# Surrogate-model predictions for materials that may not exist

[ML-r²SCAN+rVV10] La5Te3 (space group P321): enthalpy of formation = -1.3 eV atom⁻¹
[ML-DFT (r2SCAN)] AlFe4Ni4Ge2 (space group Immm): enthalpy of formation = -0.2 eV atom⁻¹
[ML-r²SCAN+rVV10] Al4InN7 (space group Pmn2_1): enthalpy of formation = -0.9 eV atom⁻¹
[ML-DFT (r2SCAN)] Nb4Ta4Ti3 (space group C2/m): enthalpy of formation = 0.1 eV atom⁻¹